Learned estimates of DFT results for materials that may not exist (not first-principles results).

| compound | method | remark | work of separation with slabs frozen at the interface geometry [J/m²] |
|---|---|---|---|
| a-HfSiO₄–Ni₃Ru interface | ML-r2SCAN | a learned potential made the glass | 1.10 |
| a-Al₂O₃–Au₃Ta interface | ML-r2SCAN | a learned potential made the glass | 0.76 |
| crystalline Cr3Al on amorphous Al2O3 | ML-r2SCAN | a learned potential made the glass | 2.28 |
| a-ZrO₂–Fe₃W interface | ML-r2SCAN | a learned potential made the glass | 2.62 |
| a-SiO₂–Y₃Sn interface | ML-r2SCAN | a learned potential made the glass | 2.58 |
| a-ZrO₂–CoIn interface | ML-r2SCAN | a learned potential made the glass | 0.42 |
| MnPt on amorphous ZrO2 with 2 O/nm² between them | ML-r2SCAN | a learned potential made the glass | 2.74 |
| a-ZrO₂–ReC interface | ML-r2SCAN | a learned potential made the glass | 2.12 |